Predictions of a model fitted to DFT for materials that may not exist (not simulated directly).

amorphous Sc0.8Tm0.2S1.09N0.27 on GaN
functional: ML-r²SCAN with hybrid band edges
remark: a learned potential made the glass; this method failed a lab check; 4f levels left out
conduction band offset (Sc0.8Tm0.2S1.09N0.27 relative to GaN): 0.83 eV

4H-SiC with an a-Ta0.6Ca0.4O1.9 overlayer
functional: ML-r²SCAN with hybrid band edges
remark: a learned potential made the glass; this method failed a lab check
conduction band offset (Ta0.6Ca0.4O1.9 relative to 4H-SiC): 0.33 eV

Si with an a-Be0.9Hf0.1O1.1 overlayer
functional: ML-r²SCAN with hybrid band edges
remark: a learned potential made the glass; this method failed a lab check
conduction band offset (Be0.9Hf0.1O1.1 relative to Si): 2.49 eV

Si with an a-Ga0.7Zr0.3O1.65 overlayer
functional: ML-r²SCAN with hybrid band edges
remark: a learned potential made the glass; this method failed a lab check
conduction band offset (Ga0.7Zr0.3O1.65 relative to Si): 0.22 eV

Si with an a-Hf0.7Si0.3O1.71N0.19 overlayer
functional: ML-r²SCAN with hybrid band edges
remark: a learned potential made the glass; this method failed a lab check
conduction band offset (Hf0.7Si0.3O1.71N0.19 relative to Si): 1.58 eV

amorphous Hf0.6Nd0.4O1.8 on GaN
functional: ML-r²SCAN with hybrid band edges
remark: a learned potential made the glass; this method failed a lab check; 4f levels left out
conduction band offset (Hf0.6Nd0.4O1.8 relative to GaN): 1.76 eV

Si with an a-Al0.9Dy0.1O1.5 overlayer
functional: ML-r²SCAN with hybrid band edges
remark: a learned potential made the glass; this method failed a lab check; 4f levels left out
conduction band offset (Al0.9Dy0.1O1.5 relative to Si): 1.60 eV

Si with an a-TmNbO4 overlayer
functional: ML-r²SCAN with hybrid band edges
remark: a learned potential made the glass; this method failed a lab check; 4f levels left out
conduction band offset (TmNbO4 relative to Si): 0.59 eV

InP with an a-CaHfO3 overlayer
functional: ML-r²SCAN with hybrid band edges
remark: a learned potential made the glass; this method failed a lab check
conduction band offset (CaHfO3 relative to InP): 2.65 eV

4H-SiC with an a-Hf0.8B0.2O1.38N0.35 overlayer
functional: ML-r²SCAN with hybrid band edges
remark: a learned potential made the glass; this method failed a lab check
conduction band offset (Hf0.8B0.2O1.38N0.35 relative to 4H-SiC): 0.62 eV

GaN with an a-Ga2Sn2O7 overlayer
functional: ML-r²SCAN with hybrid band edges
remark: a learned potential made the glass; this method failed a lab check
conduction band offset (Ga2Sn2O7 relative to GaN): -0.77 eV

4H-SiC with an a-GeO overlayer
functional: ML-r²SCAN with hybrid band edges
remark: a learned potential made the glass; this method failed a lab check
conduction band offset (GeO relative to 4H-SiC): 0.49 eV

ML MoS2 with an a-CaO overlayer
functional: ML-r²SCAN with hybrid band edges
remark: a learned potential made the glass; this method failed a lab check
conduction band offset (CaO relative to MoS2): 2.94 eV

amorphous B0.8Ca0.2O1.4 on monolayer WSe2
functional: ML-r²SCAN with hybrid band edges
remark: a learned potential made the glass; this method failed a lab check
conduction band offset (B0.8Ca0.2O1.4 relative to WSe2): 2.57 eV

amorphous Mg0.8Ta0.2O1.11N0.12 on Si
functional: ML-r²SCAN with hybrid band edges
remark: a learned potential made the glass; this method failed a lab check
conduction band offset (Mg0.8Ta0.2O1.11N0.12 relative to Si): 1.39 eV

GaN with an a-Zn0.8Ra0.2O overlayer
functional: ML-r²SCAN with hybrid band edges
remark: a learned potential made the glass; this method failed a lab check
conduction band offset (Zn0.8Ra0.2O1 relative to GaN): -0.31 eV